Predictions of a model fitted to DFT for possibly hypothetical materials (not first-principles results):

[ML-r²SCAN] Cu2ZnSi (R3m): G-modulus = 41 GPa